# Surrogate-model predictions (not simulated directly)

Ra2TeF2 in I4/mmm was studied in ML-r2SCAN+rVV10 shifted to the HSE06 gap, where its c-axis refractive index at 589 nm equals 2.10.
ZnFeLa2As2O2 in P-4m2, no. 115 was studied in ML-r2SCAN shifted to the HSE06 gap, where its c-axis refractive index at 589 nm equals 3.33.
La4NO3Cl3 in P63mc, no. 186 was studied in ML-r2SCAN shifted to the HSE06 gap, where its c-axis refractive index at 589 nm equals 2.09.
Within ML-r2SCAN shifted to the HSE06 gap, Nb3AsV6O24 in R3, no. 146 is found to have a c-axis refractive index at 589 nm of 2.29.
Within ML-r2SCAN+rVV10 shifted to the HSE06 gap, LuNaRb2As2 in I-4m2, no. 119 is found to have a c-axis refractive index at 589 nm of 2.85.
Within ML-r2SCAN shifted to the HSE06 gap, BaHgPdO4 in Imma is found to have a c-axis refractive index at 589 nm of 2.67.
Within ML-r2SCAN+rVV10 shifted to the HSE06 gap, PdICl in P3m1, no. 156 is found to have a c-axis refractive index at 589 nm of 3.59.
Within ML-r2SCAN shifted to the HSE06 gap, W4TbNa5O16 in I41/a, no. 88 is found to have a c-axis refractive index at 589 nm of 1.86.
Within ML-r2SCAN shifted to the HSE06 gap, SrLi4Si2S2 in P-3m1, no. 164 is found to have a c-axis refractive index at 589 nm of 2.98.
CdAgCs2Cl6 in I4/mmm, no. 139 was studied in ML-r2SCAN shifted to the HSE06 gap, where its c-axis refractive index at 589 nm equals 2.01.
Within ML-r2SCAN+rVV10 shifted to the HSE06 gap, Mn2GeSe4 in I-4, no. 82 is found to have a c-axis refractive index at 589 nm of 2.95.
Cd2SrP2 in P-3m1, no. 164 was studied in ML-r2SCAN+rVV10 shifted to the HSE06 gap, where its c-axis refractive index at 589 nm equals 3.54.
Within ML-r2SCAN shifted to the HSE06 gap+SOC, IrBiO3 in Pnnm, no. 58 is found to have a c-axis refractive index at 589 nm of 3.54.
AuBiO2 in P63/mmc, no. 194 was studied in ML-r2SCAN shifted to the HSE06 gap, where its c-axis refractive index at 589 nm equals 2.58.
ZnMnLa2Sb2O2 in P-4m2, no. 115 was studied in ML-r2SCAN shifted to the HSE06 gap, where its c-axis refractive index at 589 nm equals 3.64.
Within ML-r2SCAN+rVV10 shifted to the HSE06 gap, Ba2OSe in Pnma is found to have a c-axis refractive index at 589 nm of 2.21.
Within ML-r2SCAN+rVV10 shifted to the HSE06 gap, K2Tl2SeS in C2/m is found to have a c-axis refractive index at 589 nm of 2.82.
KLaCdCl6 in P-31c was studied in ML-r2SCAN+rVV10 shifted to the HSE06 gap, where its c-axis refractive index at 589 nm equals 1.69.
Within ML-r2SCAN shifted to the HSE06 gap, RhYCaO4 in Cmcm, no. 63 is found to have a c-axis refractive index at 589 nm of 2.38.
Within ML-r2SCAN shifted to the HSE06 gap+SOC, HfRb2ICl5 in I4mm, no. 107 is found to have a c-axis refractive index at 589 nm of 1.90.
Within ML-r2SCAN+rVV10 shifted to the HSE06 gap, bismuth tellurium bromide in P3m1, no. 156 is found to have a c-axis refractive index at 589 nm of 3.43.
FeAsCl8 in Pbcm, no. 57 was studied in ML-r2SCAN+U+rVV10 shifted to the HSE06 gap, where its c-axis refractive index at 589 nm equals 1.90.
Within ML-r2SCAN shifted to the HSE06 gap, NaTaAs2O8 in I-4m2, no. 119 is found to have a c-axis refractive index at 589 nm of 1.98.
Zn2TcV3O8 in R-3 was studied in ML-r2SCAN+U shifted to the HSE06 gap, where its c-axis refractive index at 589 nm equals 2.56.
Within ML-r2SCAN shifted to the HSE06 gap, NpLi3S4 in P2/c, no. 13 is found to have a c-axis refractive index at 589 nm of 2.92.
Within ML-r2SCAN shifted to the HSE06 gap, ScZnPO in R-3m is found to have a c-axis refractive index at 589 nm of 3.28.
Within ML-r2SCAN+rVV10 shifted to the HSE06 gap, LiNaCsBr3 in Cmcm, no. 63 is found to have a c-axis refractive index at 589 nm of 1.72.
Within ML-r2SCAN+U shifted to the HSE06 gap, CrMgNaF6 in P-31c, no. 163 is found to have a c-axis refractive index at 589 nm of 1.42.
Within ML-r2SCAN shifted to the HSE06 gap, Na4Te2RhPbBr6 in P-3m1, no. 164 is found to have a c-axis refractive index at 589 nm of 2.36.
Zn56HgMg7O64 in Cm, no. 8 was studied in ML-r2SCAN shifted to the HSE06 gap+SOC, where its c-axis refractive index at 589 nm equals 2.01.
Within ML-r2SCAN shifted to the HSE06 gap+SOC, ZnInAlTe4 in I-4 is found to have a c-axis refractive index at 589 nm of 3.32.
InScSeO6 in P-31c, no. 163 was studied in ML-r2SCAN shifted to the HSE06 gap, where its c-axis refractive index at 589 nm equals 2.01.